Estimates, from a fitted model

For each compound: ML-estimated low-frequency dielectric constant; ML-estimated θ_D [K]; ML-estimated enthalpy of formation from the elements [eV/atom]; ML-estimated bandgap [electronvolts]; ML-estimated modulus of elasticity [GPa]
K2CaMo2O8: 7.3 301 -2.41 4.23 46
PrBi1.96Sb0.04BrO4: 24 267 -2.07 2.19 90
CaGdGaO4: 14 425 -3.17 5.12 130
NaTi2BO6: 41 586 -2.98 3.54 170
YbScS3: 20 308 -2.21 1.87 100
ZrGeO3 (Fd-3m): 25 406 -2.72 3.10 120
Ca2NiGe2O7: 13 369 -2.40 4.09 69
SbH3 (P2_13, No. 198): 5.5 154 0.25 4.25 11